Estimated by a model fitted to DFT

## CsCl-type ErMg(110) with a L12 ThRh₃(100) overlayer
ML-estimated r2SCAN+rVV10 results
work of separation per unit area: 4.24 J/m²

## Fm-3m Al(111) on Fm-3m CoSi2(110)
ML-estimated r2SCAN+rVV10 results
work of separation per unit area: 2.67 J/m²

## cubic Ca₃SnO(100) with a cubic Ir(110) overlayer
ML-estimated r2SCAN+rVV10 results
remark: this method failed a lab check: work of separation
work of separation per unit area: 2.07 J/m²

## delafossite PtCoO₂(0001) with a hexagonal TaSi₂(10-10) overlayer
ML-estimated r2SCAN+rVV10 results
work of separation per unit area: 5.73 J/m²

## body-centered cubic V(100) with a cubic SrHg(110) overlayer
ML-estimated r2SCAN+rVV10 results
work of separation per unit area: 1.92 J/m²

## rhombohedral KLaO₂(0001) with a CrSi2-type NbGe₂(0001) overlayer
ML-estimated r2SCAN+rVV10 results
remark: this method failed a lab check: work of separation
work of separation per unit area: 0.35 J/m²

## orthorhombic CaZrO₃(100) with a cubic Si(100) overlayer
ML-estimated r2SCAN+rVV10 results
work of separation per unit area: 1.72 J/m²

## P6/mmm YSi2(10-11) on Pm-3m HoHg(100)
ML-estimated r2SCAN+rVV10 results
work of separation per unit area: 2.35 J/m²

## cubic TmAu(111) with a CaCu5-type YCo₅(0001) overlayer
ML-estimated r2SCAN+rVV10 results
work of separation per unit area: 3.79 J/m²

## cubic TiIr₃(100) with a cubic Co₂MnSi(211) overlayer
ML-estimated r2SCAN+rVV10 results
work of separation per unit area: 4.82 J/m²

## cubic SrMg(111) with a cubic Co₂MnSi(111) overlayer
ML-estimated r2SCAN+rVV10 results
work of separation per unit area: 2.73 J/m²

## cubic Co₂MnSi(111) with an α-Ti₂Se(010) overlayer
ML-estimated r2SCAN+rVV10 results
work of separation per unit area: 4.12 J/m²

## P4/mbm Hf3Ge2(110) on I4/mmm NbGa3(101)
ML-estimated r2SCAN+rVV10 results
work of separation per unit area: 3.68 J/m²

## P42/mnm MgF2(100) on Fm-3m SnTe(111)
ML-estimated r2SCAN+rVV10 results
work of separation per unit area: 0.24 J/m²

## tetragonal Ba₄As₂O(001) with a rhombohedral MoS₂(0001) overlayer
ML-estimated r2SCAN+rVV10 results
work of separation per unit area: 0.54 J/m²

## tetragonal MgF₂(100) with a half-Heusler DyNiSb(100) overlayer
ML-estimated r2SCAN+rVV10 results
work of separation per unit area: 0.73 J/m²